Properties predicted by machine learning for materials that may not exist

Mg4Nb2InGa11Rh8 [R-3m] / ML-r²SCAN / estimated E_gap: 0.00 eV
La2Ga3Ge [Fmmm], (100) facet / ML-r²SCAN / specific surface energy: 1.15 J/m2
monolayer ZrNCl on Sn(101) / ML-r2SCAN+rVV10 / unrelaxed work of separation W_sep: 0.26 J/m2
a-W-Si-La (27 at.% Si and 16 at.% La, balance W) / ML-r²SCAN (remark: a learned potential made the glass) / density: 11.97 g/cc
BaCaMgSbAs [Cmc21], (100) surface, from the bulk band edges / ML-r2SCAN+rVV10 / E_vac − E_VBM: 3.81 eV
BiIn3Te2 [P-3m1], (10-13) facet / ML-r²SCAN / vacuum work function: 4.31 eV
ZnIn4O9 [P2/c] / ML-r2SCAN, quasi-harmonic to first order / mean linear thermal expansion coefficient at 300 K from r2SCAN: 6.7 ppm/K
Rb3Mn2F7 [P-42m] / ML-r2SCAN+U+rVV10 and HSE06 / electronic contribution to the dielectric constant: 2.15
non-crystalline silicon boron magnesium oxide (Si0.42B0.34Mg0.24O1.59) / ML-r2SCAN with HSE06's shift (remark: a learned potential made the glass; this method failed a lab check) / estimated optical band gap E_g from the Tauc plot: 6.84 eV
Mg2CrH6 [P-1] / ML-r²SCAN / m_e*: 1.65 m₀
non-crystalline tungsten calcium oxide (W0.73Ca0.27O2.46) / ML-r2SCAN with HSE06's shift (remark: a learned potential made the glass; this method failed a lab check) / estimated optical band gap E_g from the Tauc plot: 4.38 eV
Li4Ta3NbO12 [R3], substitutional Ni impurity at the Li site (Ni_{Li}) / ML-r2SCAN with HSE06 band edges (remark: further charges may be stable) / ε(0/+1) − E_v: 4.24 eV